Estimated by a model fitted to DFT

Compound	Theory	Remark	Interface separation energy [J/m2]
HfB2(0001)/PrPt2(110) stack	ML-r2SCAN+rVV10	-	4.66
NbTe4(100)/LaP(100) stack	ML-r2SCAN+rVV10	this method failed a lab check: work of separation	0.68
K2PtCl4(100)/La2O2Se(0001) stack	ML-r2SCAN+rVV10	-	0.34
V(110)/Mo3B2(201) stack	ML-r2SCAN+rVV10	-	5.89